Properties predicted by machine learning:

ML-r2SCAN+rVV10 shifted to the HSE06 gap run on AsF5 (space group I4/m) finished: estimated onset above band gap = 0.408 eV